1. Al0.5Ga0.5As/AlAs0.75P0.25 on GaSb(001): ML-HSE06 + spin-orbit coupling (remark: this method failed a lab check) electron barrier from the first layer into the second -0.06 eV